Estimated by a model fitted to DFT

| Crystal | Method | Remark | Work of separation W_sep [J m-2] |
|---|---|---|---|
| I-42d AgInTe2(110) on Pm-3m Na3OCl(110) | estimated r²SCAN+rVV10 | - | 0.8 |
| orthorhombic AgCuS(010)/orthorhombic BaH2(100) interface | estimated r²SCAN+rVV10 | - | 0.9 |
| hexagonal La(0001)/trigonal Ta2C(0001) interface | estimated r²SCAN+rVV10 | - | 3 |
| monoclinic Ta2Te3(20-1)/tetragonal VNi3(101) interface | estimated r²SCAN+rVV10 | - | 1.8 |
| cubic ZnSe(110)/tetragonal ZnSnAs2(110) interface | estimated r²SCAN+rVV10 | - | 1.2 |
| Pnma NiSi(111) on Fm-3m Rh(110) | estimated r²SCAN+rVV10 | - | 5.3 |
| trigonal HfTe2(0001)/orthorhombic Si2N2O(110) interface | estimated r²SCAN+rVV10 | this method failed a lab check: work of separation | 0.5 |
| Im-3m V(110) on C2/m MgV2O6(001) | estimated r²SCAN+rVV10 | this method failed a lab check: work of separation | 3.3 |
| cubic Laves phase HfMo2(110)/cubic GaN(100) interface | estimated r²SCAN+rVV10 | this method failed a lab check: work of separation | 5.3 |
| P-6m2 NbN(10-10) on Fm-3m Pt(111) | estimated r²SCAN+rVV10 | - | 2.4 |
| rhombohedral SrSn2As2(0001)/rhombohedral YI3(0001) interface | estimated r²SCAN+rVV10 | this method failed a lab check: work of separation | 0.3 |
| hexagonal WC(10-10)/hexagonal YCuO2(11-20) interface | estimated r²SCAN+rVV10 | this method failed a lab check: work of separation | 1.5 |